Rough figures, taken from calculations and perturbed at random

crystal & space group & system & functional & remark & result \\
\hline
Si & Fd-3m & Zn migration by the interstitial mechanism, diamond-cubic, charge +2 & approximate HSE06 & - & energy barrier for three-dimensional migration 0.07 eV \\
Al$_{5}$O$_{12}$Y$_{3}$ & Ia-3d & Ge$_{i}$ diffusion, garnet, 2+ charge state & approximate HSE06 & - & E$_{m}$ along [1 1 -1] 1.17 eV \\
S$_{2}$W & P6$_{3}$/mmc & Zn$_{i}$ diffusion, bulk 2H, 2+ charge state & approximate r²SCAN & - & energy barrier for migration within the (0 0 1) plane 0.74 eV \\
YF3 & Pnma & S migration by the interstitial mechanism, orthorhombic, charge -2 & approximate HSE06 & - & energy barrier for migration within the (1 0 0) plane 1 eV \\
Ta & Im-3m & vacancy-mediated manganese diffusion on the tantalum sublattice, bcc & approximate r²SCAN & - & energy barrier for three-dimensional migration 1.26 eV \\
Co & P6$_{3}$/mmc & C$_{i}$ diffusion, hcp & approximate r²SCAN & - & energy barrier for migration within the (0 0 1) plane 1.6 eV \\
AsB & F-43m & Pt$_{i}$ diffusion, zinc-blende, neutral charge state & approximate HSE06 & - & energy barrier for three-dimensional migration 1.55 eV \\
BeO & P6$_{3}$mc & vacancy-mediated copper diffusion on the beryllium sublattice, wurtzite, 2- charge state, unpaired electrons: 1 & approximate HSE06 & - & energy barrier for migration within the (0 0 1) plane 1.11 eV \\
GeO$_{2}$ & P4$_{2}$/mnm & interstitial vanadium diffusion, rutile, 3+ charge state, unpaired electrons: 2 & approximate r²SCAN & - & E$_{m}$ along [0 0 1] 0.63 eV \\
SeZn & F-43m & Ar$_{i}$ diffusion, zinc-blende, neutral charge state & approximate r²SCAN & - & energy barrier for three-dimensional migration 0.45 eV \\
AlAs & F-43m & Sc migration by the vacancy mechanism, zinc-blende, on Al's site, paired with a vacancy of Al, charge -3 & approximate r²SCAN & - & energy barrier for three-dimensional migration 2.04 eV \\
HfO$_{2}$ & Pca2$_{1}$ & Ru$_{i}$ diffusion, polar orthorhombic, 1+ charge state, unpaired electrons: 1 & approximate r²SCAN & - & E$_{m}$ along [0 0 1] 2.5 eV \\
Ge & Fd-3m & O$_{i}$ diffusion, diamond-cubic, neutral charge state & approximate r²SCAN & At the highest saddle the closed shell isn't the lowest electronic state & energy barrier for three-dimensional migration 2.33 eV \\
OSn & P4/nmm & Ge$_{i}$ diffusion, tetragonal, neutral charge state & approximate HSE06 & - & energy barrier for migration within the (0 0 1) plane 0.24 eV \\
CSi & P6$_{3}$mc & Ag$_{i}$ diffusion, 4H, 1+ charge state & approximate r²SCAN & - & energy barrier for migration within the (0 0 1) plane 0.23 eV \\
HfO$_{4}$Zr & Pc & W$_{i}$ diffusion, ordered ferroelectric, 2+ charge state & approximate HSE06 & - & E$_{m}$ along [0 0 1] 3.52 eV \\